Estimates, from a fitted model

Columns: ML-estimated volume per atom [Å³]; ML-estimated formation enthalpy [eV per atom]
TiAg2Ge3H2O10, 11.82 -1.68
Ca3HfAl6S14, 22.2 -1.70
Eu1 F10 Na2 Rb5, 19.00 -3.22
In1 Pt1, 19.33 -0.55
Li2La7H5O14, 12.77 -2.90
H12 Li1 N4 Na1 Se3, 12.16 -0.35
ScNiAs, 15.41 -1.06
Ag1 Br3 Ga1, 29.5 -0.86
monoclinic Cl8 Dy2 Ni1 [P21/c], 24.5 -2.11
KHgAg3C6N6, 19.89 0.30
monoclinic H1 O4 Rb3 Te1 [P21/m], 20.3 -1.59
La1.11Ba0.89NiO4, 14.01 -2.72
Ti1.49Fe0.51H1.7, 9.37 -0.44
V0.95Ti0.05B2, 7.93 -0.74
YMnO2.95N0.05, 12.01 -3.00
rhombohedral Nb2 Pb1 S6 [R3m], 21.6 -0.89
MoSF4, 17.14 -2.11
SrPdCu4, 16.26 -0.21
VSi3, 13.22 -0.31
Fe7 H4 O24 V6, 10.76 -1.96
C1 F1 Na1 O3 Sr1, 14.34 -2.62
TlCrO2, 13.27 -1.70
Ca2 Cl2 O1, 21.1 -3.00
Bi3 Cu1 S7 Sn1, 23.5 -0.40